Machine-learning estimates, not calculations

compound & method & remark & work of separation [J m-2] \\
\hline
Pnma Cr3C(011) on I41/a AgTcO4(001) & ML-estimated r2SCAN+rVV10 & this method failed a lab check: work of separation & 3.24 \\
Ti$_2$C(100) with a Nb(110) overlayer & ML-estimated r2SCAN+rVV10 & - & 3.6 \\
I4/mcm Fe2B(101) on Fd-3m Si(100) & ML-estimated r2SCAN+rVV10 & this method failed a lab check: work of separation & 3.41 \\
VIr$_3$(111) with an AlTi$_4$N$_3$(0001) overlayer & ML-estimated r2SCAN+rVV10 & - & 5.8 \\
Sr$_3$P$_2$O$_8$(01$\bar{1}$5) with a Ca$_3$V$_2$O$_8$(201) overlayer & ML-estimated r2SCAN+rVV10 & - & 1.73 \\
ZrNi$_3$(10$\bar{1}$0) with an AuSn$_4$(001) overlayer & ML-estimated r2SCAN+rVV10 & - & 2.69 \\
P4/mmm FePt(001) on I4/mmm Ca4P2O(001) & ML-estimated r2SCAN+rVV10 & this method failed a lab check: work of separation & 1.75 \\
NbRu(110) with a V$_2$GaC(0001) overlayer & ML-estimated r2SCAN+rVV10 & - & 5.33 \\
La$_2$Zr$_2$O$_7$(110) with a CoSi$_2$(110) overlayer & ML-estimated r2SCAN+rVV10 & this method failed a lab check: work of separation & 1.06 \\
LaSF(001) with a NiO(100) overlayer & ML-estimated r2SCAN+rVV10 & - & 0.7 \\
RbN$_3$(112) with a Nb$_5$Te$_4$(110) overlayer & ML-estimated r2SCAN+rVV10 & this method failed a lab check: work of separation & 0.44 \\
HfMo$_2$(110) with a cubic La(100) overlayer & ML-estimated r2SCAN+rVV10 & - & 3.03 \\